Compound, Symmetry, System, Functional, Remark, Result
Zr9W4Ni, Fm-3m, -, ML-r2SCAN, -, shear modulus 40 GPa
tetragonal NbP(103) on tetragonal SrO2(001), -, -, ML-r2SCAN+rVV10, this method failed a lab check, ideal work of separation 1.8 J m⁻²
"HfO2 covered by Ta3Ir, with 2 O/nm² at the interface", -, -, ML-r2SCAN, a learned potential made the glass, work of separation W_sep without relaxation 3.6 J m⁻²
I4/mmm In(001) on Cmce Ba5Sb4(100), -, -, ML-r2SCAN+rVV10 with HSE06 band edges, this method failed a lab check, electron barrier height 0.2 eV
bcc W(110) on wolframite InNbO4(110), -, -, ML-r2SCAN+rVV10, this method failed a lab check, ideal work of separation 2.3 J m⁻²
Zr5AuSb3, No. 193, -, ML-r2SCAN, -, formation energy per atom -0.8 eV/atom
Ca3P, I-4, -, ML-r2SCAN, -, bulk modulus K 31 GPa
La3ScS6 (100) surface, No. 58, from the bulk band edges, ML-r2SCAN+rVV10, -, ionization potential (IP) 5.8 eV
LiZnTiF7, No. 198, -, ML-r2SCAN+U, -, predicted Eg 4.8 eV
Pr0.9Lu0.1O1.5/4H-SiC, -, -, ML-r2SCAN with hybrid band edges, a learned potential made the glass; this method failed a lab check; 4f levels left out, conduction band step from the semiconductor to the insulator -0.2 eV
Ag3BiTe3, No. 148, Ag-site Tb, ML-HSE06, further charges may be stable; 4f levels left out, (+/0) level relative to the valence band maximum 1.0 eV
Ni9RuGe2, P4/mmm, -, ML-r2SCAN, -, free-carrier plasma frequency 3.1 eV
GeTeSeS glass (atomic ratio Ge:Te:Se:S = 30:9:18:43), -, -, ML-r2SCAN, a learned potential made the glass, total dielectric constant (electronic + ionic) 7.4
Lu3AlC, No. 221, -, ML-PBEsol + spin-orbit coupling, -, bulk resistivity at room temperature 53 μΩ cm
YInO2Te, P21/m, -, ML-r2SCAN, without LO-TO splitting, top zone-centre optical mode 541 cm^-1
AgTl2AsS2, I-4m2, Ag vacancy, ML-r2SCAN+rVV10 with HSE06 band edges, further charges may be stable, (0/-) level relative to the valence band maximum 0.0 eV